# Surrogate-model predictions for real and hypothetical materials (not simulated directly)

ML-DFT (r2SCAN) predicts that the (Co_K + K_Co) defect complex in hexagonal KCo4P3 (P-62m, hexagonal) (charge: 0) has an energy cost of swapping two nearby atoms of 4.62 eV.

ML-r2SCAN with HSE06's shift gives amorphous La26.5Al15.6O47.5N10.4 (remark: a learned potential made the glass; this method failed a lab check) an estimated Tauc band gap of 3.75 eV.

ML-DFT (r2SCAN) predicts that the (10-11) surface of Rb5ThZnAgHg19 (P63/mmc) has an electron work function of 3.07 eV.

ML-DFT (r2SCAN) gives amorphous Ta68As13Hf11Zr8 oxide (remark: a learned potential made the glass) a static relative permittivity εr of 17.3.

ML-DFT (r2SCAN) predicts that a dilute Cu solute in Ti (P6/mmm) has a solution energy relative to the elemental solute of 0.43 eV.

ML-r2SCAN+rVV10 gives triclinic C14H15NO (P-1, triclinic) an electron effective mass m* of 5.8 m_e.

ML-DFT (r2SCAN) predicts that hexagonal Ba2In (P63/mmc, hexagonal) has a formation enthalpy of -0.37 eV/atom.

ML-DFT (r2SCAN) predicts that c-BN(110) covered by Ho has an interfacial energy of 0.90 J/m^2.

ML-r2SCAN+U and HSE06 predicts that orthorhombic MnInO(AsO4) (Pnnm, orthorhombic) has a static dielectric constant of 8.7.

ML-r2SCAN+rVV10 gives Pd(111) on B-type pentoxide-type Nb2O5(100) (remark: this method failed a lab check) a work of separation of 1.06 J/m^2.

ML-RPBE predicts that the tetragonal BaCuGe3(112) surface (I4mm, tetragonal) has a RPBE Ead(OH) of -0.65 eV.

ML-HSE06+D3 predicts that monoclinic YScTe2Se2 (P21/c, monoclinic) has an estimated Eg of 0.78 eV.

ML-DFT (r2SCAN) gives tetragonal Ba2RhSi2 (P4/mbm, tetragonal) an ωp of 2.48 eV.

ML-DFT (r2SCAN) predicts that the rhombohedral La3Rh7Pd2(0001) surface (R-3m, rhombohedral) has an electron work function of 2.63 eV.

ML-DFT (r2SCAN) gives rhombohedral LiMg2InS4 (R32, rhombohedral) an electron effective mass m* of 0.37 m_e.

ML-r2SCAN+rVV10 predicts that amorphous Zr50Hf35Al15 oxynitride with 35% N (remark: a learned potential made the glass) has a mass density of 6.90 g/cm^3.

ML-DFT (r2SCAN) gives a neutral missing ruthenium atom in triclinic Y19Zn11In3Ru15 (P1, triclinic) (Ru-rich conditions) a defect formation enthalpy ΔHf of 0.25 eV.

ML-DFT (r2SCAN) gives amorphous Mg19Si18.3Ti2.4O60.3 (remark: a learned potential made the glass) a per-atom formation energy of -2.94 eV/atom.

ML-DFT (r2SCAN) predicts that orthorhombic Y2IrB10 (Pbam, orthorhombic) has an estimated Eg of 0.00 eV.

ML-DFT (r2SCAN) predicts that the cubic Mg4Rh7Ge6(110) surface (Im-3m, cubic) has a surface energy of 1.54 J/m^2.

ML-r2SCAN+rVV10 with HSE06 band edges gives a SiO2(100) [P41212]/SiC(110) [F-43m] stack a valence band discontinuity ΔEv (positive if higher in SiO2) of -2.55 eV.

ML-DFT (r2SCAN) gives the orthorhombic CuTe5(001) surface (Cmcm, orthorhombic) a surface energy of 0.14 J/m^2.

ML-r2SCAN+rVV10 predicts that Ca2Mg3CdNiS7 (C2/m) has an electron effective mass m* of 3.7 m_e.

ML-r2SCAN+rVV10 gives Sr3RhBi (Pbca) an ωp of 1.15 eV.

ML-hybrid DFT (HSE06) predicts that orthorhombic SrCd2Cl6 (Pbcn, orthorhombic) has an estimated Eg of 4.89 eV.

ML-DFT (r2SCAN) predicts that SbAl on top of amorphous Al2O3 (remark: a learned potential made the glass; this method failed a lab check) has a gate electrode EWF of 3.76 eV.

ML-r2SCAN+rVV10 predicts that Cs8RbSn2Pb3S5 (P-1) has an estimated Eg of 0.54 eV.

ML-DFT (r2SCAN) predicts that ScIr2Al2 (I4/mmm) has an ωp of 5.11 eV.

ML-r2SCAN with hybrid band edges predicts that amorphous Ba0.7Dy0.3O1.15 in contact with 4H-SiC (remark: a learned potential made the glass; this method failed a lab check; 4f levels left out) has a CBO (barrier for electrons) of -0.40 eV.

ML-DFT (r2SCAN) predicts that the tetragonal Pt3In(111) surface (P4/mbm, tetragonal) has a surface energy of 1.50 J/m^2.

ML-HSE06 + spin-orbit coupling gives the In0.625Al0.25Ga0.125As–In0.5625Al0.4375As0.125Sb0.875 heterointerface, coherently strained to (001)-oriented InAs (remark: this method failed a lab check) a valence band discontinuity ΔEv (positive if higher in In0.625Al0.25Ga0.125As) of -0.56 eV.

ML-DFT (r2SCAN) predicts that monoclinic Pb5Cu(SeO3)4F4 (C2/c, monoclinic) has an effective mass (holes) of 15.1 m_e.